# ML estimates for materials that may not exist

SrBaO$_2$ [I4$_1$/amd] was studied in ML-r²SCAN, where its vibrational free energy F$_{vib}$ at T = 298 K equals -16 meV/atom. Within ML-r2SCAN+rVV10, Ga$_3$AsTe$_3$ [R3m] is found to have a vibrational free energy F$_{vib}$ at T = 298 K of -41 meV/atom. Within ML-r2SCAN+rVV10, Sr$_2$YGaS$_5$ [Cmc2$_1$] is found to have a vibrational free energy F$_{vib}$ at T = 298 K of -14 meV/atom. Within ML-r²SCAN, βII-lithium zinc silicate is found to have a vibrational free energy F$_{vib}$ at T = 298 K of 67 meV/atom. Within ML-r2SCAN+rVV10, C4Mg8Cl2NpO3 [C2/c] is found to have a vibrational free energy F$_{vib}$ at T = 298 K of 37 meV/atom. CuGaTeSe [I212121] was studied in ML-r²SCAN, where its vibrational free energy F$_{vib}$ at T = 298 K equals -38 meV/atom. Li2PbGeS3 [R3m] was studied in ML-r2SCAN+rVV10, where its vibrational free energy F$_{vib}$ at T = 298 K equals -17 meV/atom. Y$_2$As$_2$Ga [Immm] was studied in ML-r²SCAN, where its vibrational free energy F$_{vib}$ at T = 298 K equals -33 meV/atom.